{"compound": "CoAl(110) on SnO(001) (litharge structure)", "method": "ML-r2SCAN+rVV10 with HSE06 band edges", "electron Schottky barrier [eV]": -0.2}
{"compound": "a-ZrO2–Sc2O3 (91.9 mol% ZrO2, 8.1 mol% Sc2O3)", "method": "ML-r2SCAN+rVV10", "remark": "a learned potential made the glass", "Young's modulus [GPa]": 141}
{"compound": "SrMn2(PO4)2", "space_group": "R-3", "method": "ML-r2SCAN+U and HSE06", "electronic part of the relative permittivity (εel)": 3.0}
{"compound": "cubic WZnSrBaO6", "space_group": "F-43m", "method": "ML-DFT-r2SCAN", "mh [m_0]": 1.6}
{"compound": "amorphous As57Si8Ge3Se32", "method": "an ML model of a learned potential", "mass per unit volume [g/cm3]": 4.1}
{"compound": "monoclinic Cr2ScNaO8(010) slab", "space_group": "P2/c", "method": "ML-DFT-r2SCAN", "ionization potential [eV]": 8.0}
{"compound": "monoclinic Ca2CN2I2(114) slab", "space_group": "C2/m", "method": "ML-DFT-r2SCAN", "specific surface energy [J/m2]": 0.3}
{"compound": "H in Al at 400 K", "method": "ML-DFT-r2SCAN", "GB segregation free energy [eV]": -0.2}
{"compound": "monoclinic Hf2Sc4CdGe4Ru2", "space_group": "C2/m", "method": "ML-DFT-r2SCAN", "E_f [eV atom⁻¹]": -0.8}
{"compound": "tetragonal AgLi7NaRb7Te8", "space_group": "P4/nmm", "system": "interstitial lithium diffusion, ion charge: 1, path: the easiest", "method": "ML-r2SCAN+rVV10 on a learned potential's paths", "migration barrier Em [eV]": 0.4}
{"compound": "LuZnHfN3", "space_group": "Pm", "system": "neutral Lu vacancy, Lu-rich", "method": "ML-DFT-r2SCAN", "ΔEf [eV]": 9.0}
{"compound": "V2Cu5NaS8", "space_group": "P-42m", "system": "Pr dopant on a Cu site", "method": "an ML model of the study of a defect (r2SCAN+rVV10, against HSE06's band edges, with one trapped carrier's self-interaction removed)", "remark": "further charges may be stable", "defect formation energy E_f (EF at midgap, most favorable chemical potentials) [eV]": 3.0}
{"compound": "cubic Zn3Sr3Te2O12", "space_group": "Ia-3d", "system": "Gd_Sr, in the growth that favours it most", "method": "ML-r2SCAN with HSE06 band edges", "remark": "further charges may be stable", "defect formation enthalpy with the Fermi energy at midgap [eV]": -0.7}
{"compound": "SrV2O6", "space_group": "R3", "system": "(0001) surface", "method": "an ML model of the study of adsorption in HSE06 (starting from r2SCAN's structures)", "sulfur adsorption energy calculated with the HSE06 hybrid functional [eV]": 1.4}
{"compound": "diamond(110) with a TiTe overlayer", "method": "ML-r2SCAN with HSE06 band edges", "remark": "this method failed a lab check", "electron Schottky barrier [eV]": 4.2}
{"compound": "Zn2O(CN2)", "space_group": "P3m1", "method": "ML-r2SCAN+U", "CBM effective mass [m_0]": 0.5}
{"compound": "NiGe(101)/BaO(100)", "method": "ML-r2SCAN+rVV10", "remark": "this method failed a lab check", "work of separation (WoS) [J/m2]": 1.1}
{"compound": "monoclinic MgAg2SiTeSe3", "space_group": "Cm", "method": "ML-r2SCANh", "remark": "without LO-TO splitting", "ω_max(Γ) [cm⁻¹]": 404}
{"compound": "Fe5Si3", "space_group": "P63/mcm", "system": "neutral Fe vacancy, Fe-rich", "method": "ML-DFT-r2SCAN", "ΔEf [eV]": 1.0}
{"compound": "cubic Ta2Ca2O6F", "space_group": "Fd-3m", "method": "ML-DFT-r2SCAN", "bulk modulus [GPa]": 153}
{"compound": "P63/mmc Zr(10-11) on Pm-3m KZnF3(110), fit 2", "method": "ML-r2SCAN+rVV10 with HSE06 band edges", "remark": "this method failed a lab check", "electron Schottky barrier [eV]": 1.4}
{"compound": "Bi(0001)–α-MoB-structured MoB(112) interface", "method": "ML-r2SCAN+rVV10", "remark": "this method failed a lab check", "interfacial cleavage energy [J/m2]": 1.2}
{"compound": "tetragonal PuBeN2", "space_group": "I-42d", "system": "N_i", "method": "ML-r2SCAN with HSE06 band edges", "remark": "further charges may be stable", "charge-state transition level (0/−) referenced to the VBM [eV]": 1.1}
{"compound": "V(110)–orthorhombic perovskite-structured SrSnO3(001) interface", "method": "ML-r2SCAN+rVV10", "remark": "this method failed a lab check", "interfacial cleavage energy [J/m2]": 4.1}
{"compound": "amorphous Hf0.7Ta0.3O1.31N0.56 on SiGe3", "method": "ML-r2SCAN with hybrid band edges", "remark": "a learned potential made the glass; this method failed a lab check", "electron injection barrier [eV]": 1.3}
{"compound": "Ba0.5Pb0.5SnO3/Ca0.5Pb0.5HfO3 heterojunction, pseudomorphic on Sr0.5Pb0.5Hf0.5Ti0.5O3(001)", "method": "an ML model of a dielectric-dependent hybrid with spin–orbit coupling", "remark": "this method failed a lab check", "valence band lineup (Ba0.5Pb0.5SnO3 measured from Ca0.5Pb0.5HfO3) [eV]": -1.1}
{"compound": "AlB2-type YSi2(11-20)/BaTe3(001)", "method": "ML-r2SCAN+rVV10", "remark": "this method failed a lab check", "work of separation (WoS) [J/m2]": 0.8}
{"compound": "trigonal PtIr2Hf2ScSb3", "space_group": "P3m1", "system": "H_i", "method": "ML-r2SCAN with HSE06 band edges", "remark": "further charges may be stable", "charge-state transition level (+/0) referenced to the VBM [eV]": 0.8}
{"compound": "Ta2Se contact to 1L α-In2Se3 (tetrahedral In down)", "method": "ML-r2SCAN+rVV10", "unrelaxed work of adhesion [J/m2]": 0.3}
{"compound": "tetragonal ordered CdTe0.5Se0.25S0.25", "space_group": "I-42m", "system": "H_i", "method": "an ML model of the study of a defect (r2SCAN+rVV10, against HSE06's band edges)", "remark": "further charges may be stable", "defect formation energy E_f (EF at midgap, most favorable chemical potentials) [eV]": 1.3}
{"compound": "rhombohedral AlCuP2S6", "space_group": "R3", "system": "temperature: 300", "method": "ML-r2SCAN+rVV10", "Tr(κL)/3 of the isotopically pure material at 300 K (BTE, r2SCAN functional) [W/(m·K)]": 5}
{"compound": "KLaO2(0001)/ZrGeO4(112)", "method": "ML-r2SCAN+rVV10", "remark": "this method failed a lab check", "work of separation (WoS) [J/m2]": 0.4}